Predictions of a model fitted to DFT for possibly hypothetical materials (not first-principles results):

With ML-HSE06+SOC, we obtain for the InAlP (56.25% In)/GaAsSb (37.5% Sb) heterojunction, coherently strained to (110)-oriented Si (remark: this method failed a lab check) a valence band offset (In₀.₅₆₂₅Al₀.₄₃₇₅P relative to GaAs₀.₆₂₅Sb₀.₃₇₅) of -1.24 eV. Calculations on crystalline Ir₃Cu on a-HfSiO₄ with ML-r2SCAN (remark: a learned potential made the glass; this method failed a lab check) yield an effective metal work function of 5.26 eV. Calculations on Sc as a dilute alloying solute in Mn (P4₁32) with ML-r2SCAN yield a dissolution energy from the elemental solute of 0.10 eV. With ML-r2SCAN, we obtain for a-NiTaFeB (atomic ratio Ni:Ta:Fe:B = 82:5:4:9) (remark: a learned potential made the glass) a dens. of 9.48 g/cm^3. With ML-r2SCAN, we obtain for Ag₃Ta on a-Al₂O₃ (remark: a learned potential made the glass; this method failed a lab check) an effective metal work function of 4.01 eV. With ML-r2SCAN with HSE06's shift, we obtain for amorphous Ta53Hf19K16Bi12 oxide (remark: a learned potential made the glass; this method failed a lab check) an estimated Tauc gap of 4.53 eV. With ML-r2SCAN+rVV10 with HSE06 band edges, we obtain for the Sc₂O₃ (110) (bixbyite type)/Cu₃Au (111) interface an electron barrier height of 2.53 eV. Calculations on non-crystalline Hf–Al–O–N (25 at.% Hf, 16 at.% Al, 29.5 at.% O and 29.5 at.% N) with ML-r2SCAN with HSE06's shift (remark: a learned potential made the glass; this method failed a lab check) yield an estimated Tauc gap of 3.53 eV.